Estimated by a model fitted to DFT

When the silicon-beryllium pair (Si<sub>Hf</sub>–Be<sub>i</sub>) in monoclinic hafnium(IV) oxide is calculated with ML-predicted HSE06 (remark: shallow levels aren't counted), the (-/0) acceptor level above the valence band is 5.12 eV.
We ran estimated HSE06 on the gallium-vacancy pair (Ga<sub>N</sub>–V<sub>N</sub>) in hexagonal gallium mononitride (remark: shallow levels aren't counted) and found that its (+/2+) double donor level above the valence band is 1.29 eV.
We ran surrogate HSE06 on a complex of substitutional scandium on the aluminum site and vanadium in an interstitial position in θ-aluminum(III) oxide in C2/m (remark: shallow levels aren't counted) and found that its (+/2+) double donor level above the valence band is 3.34 eV.
When the carbon-chlorine pair (C<sub>i</sub>–Cl<sub>i</sub>) in monoclinic gallium sesquioxide is calculated with ML-predicted HSE06 (remark: shallow levels aren't counted), the (+/2+) double donor level above the valence band is 2.18 eV.
When the tin-vacancy pair (Sn<sub>Si</sub>–V<sub>Si</sub>) in 4H-carborundum is calculated with ML-estimated HSE06 (remark: shallow levels aren't counted), the (3-/2-) triple acceptor level above the valence band is 2.71 eV.
We ran ML-predicted HSE06 on the lithium-zinc pair (Li<sub>Si</sub>–Zn<sub>Si</sub>) in α-quartz silicon(IV) oxide in P3<sub>2</sub>21 (remark: shallow levels aren't counted) and found that its (4-/3-) transition level above the valence band is 4.71 eV.
We ran estimated HSE06 on the cadmium-zirconium pair (Cd<sub>Al</sub>–Zr<sub>Al</sub>) in wurtzite aluminium nitride (remark: shallow levels aren't counted) and found that its (0/+) donor level above the valence band is 0.44 eV.
When the chromium-sulfur pair (Cr<sub>C</sub>–S<sub>C</sub>) in carbon (C) in Fd-3m is calculated with ML-estimated HSE06 (remark: shallow levels aren't counted), the (-/0) acceptor level above the valence band is 4.38 eV.